Machine-learning estimates for real and hypothetical materials:

ML-r2SCAN+rVV10 predicts that La6P2CSe3 [No. 12] has a lowest plasma frequency of 2.96 eV.

ML-r2SCAN + SOC gives Li3In2(VO4)3 [C2/c] a r2SCAN gap with the coupling of 3.56 eV.